Estimates for ideal, clean interfaces

We ran ML-r2SCAN+rVV10 on cubic Al (111)/orthorhombic MoGe2 (001) and found that its work of separation W_sep is 3.08 J m⁻². We ran ML-r2SCAN+rVV10 on cubic Pt (110)/tetragonal W5Si3 (110) and found that its work of separation W_sep is 4.97 J m⁻². When cubic BaNbO3 (110)/cubic YSb (100) is calculated with ML-r2SCAN+rVV10, the work of separation W_sep is 0.9 J m⁻². When Pnma CoB(110) on Cmcm NiB(010) is calculated with ML-r2SCAN+rVV10, the work of separation W_sep is 3.97 J m⁻². We ran ML-r2SCAN+rVV10 on cubic PdSb2 (110)/cubic GaP (110) (remark: this method failed a lab check: work of separation) and found that its work of separation W_sep is 1.24 J m⁻². We ran ML-r2SCAN+rVV10 on orthorhombic SrGd2O4 (100)/rhombohedral BaSiF6 (11-20) and found that its work of separation W_sep is 0.36 J m⁻². We ran ML-r2SCAN+rVV10 on hexagonal InN (0001)A/tetragonal SrO2 (001) and found that its work of separation W_sep is 0.64 J m⁻². We ran ML-r2SCAN+rVV10 on cubic YH2 (110)/cubic ZnSe2 (110) (remark: this method failed a lab check: work of separation) and found that its work of separation W_sep is 2.71 J m⁻².